Surrogate-model predictions for known or invented materials (not calculations):

We ran ML-r2SCAN+rVV10 on Tl2HgSnO4 (I-42m) and found that its m_h is 0.97 m_0.
We ran ML-r2SCAN+rVV10 on InSbSe (Pm) and found that its m_h is 0.54 m_0.